These calculated values have been blurred a little, so none is exact

Calculations on the F_O-Hf_Al pair in α-Al2O3 (space group R-3c) with approximate HSE06 yield a (0/-1) level measured from the valence band maximum of 6.21 eV.
Calculations on the H interstitial and W occupying one Hf site side by side in m-HfO2 with approximate HSE06 yield a binding energy, neutral complex from neutral partners of 1.9 eV.
With approximate HSE06, we obtain for the nearest-neighbour configuration of substitutional Al on the C site and Al occupying one C site in diamond a defect-pair binding energy for Al_C(0) + Al_C(0) → Al_C–Al_C(0) of 2.58 eV.
With approximate HSE06, we obtain for the Cl_O-V_O pair in monoclinic ZrO2 (remark: Cl_O–v_O(+5) may not be converged; the host may rearrange around Cl_O(+3)) a binding energy (positive if they attract) (Cl_O(+3) + v_O(+2) → Cl_O–v_O(+5)) of -0.48 eV.
With approximate r2SCAN, we obtain for Mg_int(+2) in zinc-blende AlAs a diffusion barrier (in all three dimensions) of 1.26 eV.
With approximate r2SCAN, we obtain for substitutional Ti on the Zn sublattice diffusing with a Zn vacancy carrying total charge 0 in ZnS (space group F-43m) (zinc-blende) a hopping barrier for long-range diffusion (in all three dimensions) of 1.24 eV.
With approximate HSE06, we obtain for Zn on Si's site next to interstitial Co in diamond cubic Si a binding energy associated with Zn_Si(0) + Co_i(+1) → Zn_Si–Co_i(+1) of 0.63 eV.
Calculations on mobile interstitial In in the +3 charge state in hexagonal La2O3 with approximate r2SCAN (remark: The lowest form's or the saddle's largest moves, in the smaller cell and then in HSE06, add up to over 0.8 Å, so HSE06's value is less sure) yield a migration barrier (within the (0 0 1) plane) of 0.94 eV.
Calculations on a P atom occupying a C site beside Ge in place of one Si atom in 4H-SiC with approximate HSE06 yield a binding energy when E_F lies at the conduction band's bottom of -0.22 eV.
With approximate r2SCAN, we obtain for substitutional Se on the As sublattice diffusing with a As vacancy, q = +2 in zinc-blende GaAs (remark: The guest and the vacancy have formal charges of one sign, so they may repel, and be kept together only by the definition) a migration barrier (in all three dimensions) of 2.38 eV.
Calculations on Zr migration by the interstitial mechanism in ZnO (space group P63mc) (wurtzite, charge +4) with approximate HSE06 (remark: In r2SCAN another form that isn't compact lies up to 0.4 eV below the one that the barrier counts from) yield an energy barrier for diffusion (excluding formation) (within the (0 0 1) plane) of 1.28 eV.
With approximate HSE06, we obtain for the F-on-O substitution and Ge at a site normally held by Y on neighbouring sites in C-type Y2O3 a binding energy of the neutral pair of 2.6 eV.
With approximate HSE06, we obtain for interstitial hydrogen beside nitrogen substituting for oxygen in rutile GeO2 (remark: N_O–H_i(+6) can rearrange into a lower defect; N_O–H_i(+6) may not be converged; N_O–H_i(+4) may not be converged; the host may rearrange around N_O–H_i(+6)) a depth of the +6/+4 level below the CBM of 4.03 eV.
With approximate HSE06, we obtain for the first-neighbour pair formed by a single Cu interstitial and the Mg_Si substitutional defect in α-quartz SiO2 (remark: the host may rearrange around Mg_Si–Cu_i(-3); Mg_Si–Cu_i(-3) may not be converged; Mg_Si–Cu_i can rearrange into a lower defect; the host may rearrange around Cu_i(-1)) a complex binding energy for total charge -3 of 0.01 eV.
With approximate r2SCAN, we obtain for Si in interstitial configuration in charge state 0 in BAs (zinc-blende) an activation energy for migration (in all three dimensions) of 1.68 eV.
Calculations on the first-neighbour pair formed by the Be-on-Ga substitution and Mn at a site normally held by Ga in wurtzite GaN with approximate HSE06 yield a binding energy at E_F = the conduction band's bottom of -0.43 eV.
Calculations on a complex of an O vacancy and a vacancy on the Zr site in Hf0.5Zr0.5O2 in hafnia's polar orthorhombic form, with Hf and Zr in alternate (001) planes with approximate HSE06 (remark: the host may rearrange around v_O–v_Zr(+1); the host may rearrange around v_O–v_Zr(0)) yield a E(+1/0) − E_VBM of 0.7 eV.
Calculations on Mg on B's site next to a vacancy of B in hexagonal BN with approximate HSE06 (remark: Mg_B–v_B(0) can rearrange into a lower defect; Mg_B–v_B(0) has rearranged away from the named sites; Mg_B–v_B can rearrange into a lower defect; v_B can rearrange into a lower defect) yield a fixed-charge binding energy for Mg_B(0) + v_B(0) → Mg_B–v_B(0) of 3.52 eV.
Calculations on Ni on interstitial sites in the 0 charge state in WSe2 (space group P63/mmc) (bulk 2H) with approximate HSE06 yield a rate-limiting migration barrier (within the (0 0 1) plane) of 0.87 eV.
Calculations on a complex of B at a Ge site and a missing Ge atom in zinc-blende SiGe (an ordered alloy) with approximate HSE06 (remark: B_Ge–v_Ge(-2) can rearrange into a lower defect; B_Ge–v_Ge(-3) can rearrange into a lower defect; at or just beyond a band edge in HSE06) yield a -2/-3 thermodynamic level (from VBM) of 0.97 eV.
Calculations on hafnium replacing a silicon atom paired with hafnium in place of one silicon atom in β-Si3N4 with approximate HSE06 yield a binding energy (positive if they attract) (Hf_Si(0) + Hf_Si(0) → Hf_Si–Hf_Si(0)) of 0.35 eV.
With approximate r2SCAN, we obtain for Ga hopping via vacancies in Ni (space group Fm-3m) (fcc, on Ni's site, paired with a vacancy of Ni) a migration enthalpy (in all three dimensions) of 1.24 eV.
Calculations on the first-neighbour pair formed by the Ca vacancy and a single Ca vacancy in cubic CaF2 with approximate HSE06 (remark: the host may rearrange around v_Ca–v_Ca(-1); the host may rearrange around v_Ca–v_Ca(-2)) yield a thermodynamic charge transition level (-1/-2) from the valence band of 1.89 eV.
With approximate HSE06, we obtain for the first-neighbour pair formed by the Si-on-Hf substitution and interstitial H in hafnon, HfSiO4 an energy lowering upon pairing, Si_Hf(+1) + H_i(+1) → Si_Hf–H_i(+2) of 0.85 eV.